Output of a DFT surrogate for real and hypothetical materials (not first-principles results):

Crystal; Space group; System; Method; Remark; Result
HgK2O2; I4/mmm; -; ML-HSE06 with spin-orbit coupling where it matters, over all directions; -; conduction-band effective mass 1.05 m_0
ZnMg2AsP; Cmc2_1; (010) surface, from the bulk band edges; ML-r²SCAN+rVV10; -; VBM depth below vacuum 4.34 eV
amorphous C62Zr38 at 1.679 g/cm³; -; -; ML-r²SCAN+rVV10; a learned potential made the glass; modulus of elasticity in tension 118 GPa
F-43m AlP(100) on P-4m2 InGaP2(112) [zincblende (110)]; -; -; ML-r²SCAN+rVV10; this method failed a lab check; ideal work of separation 1.76 J/m^2
Li24Sb2Te2As4Se; Cc; -; ML-r²SCAN+rVV10; -; effective mass of holes 0.77 m_0
a-SiBaBOx (Si:Ba:B = 53:32:15); -; -; ML-r²SCAN with HSE06's shift; "a learned potential made the glass; this method failed a lab check"; predicted band gap energy by the Tauc method 6.25 eV
AcLi3Te3; P-31m; (0001) surface; ML-r²SCAN; -; surface energy γ 0.22 J/m^2
Zn3Cu6As4S12; R3; Li_Zn; ML-r²SCAN with HSE06 band edges; further charges may be stable; (−1/0) defect level above the top of the valence band 0.05 eV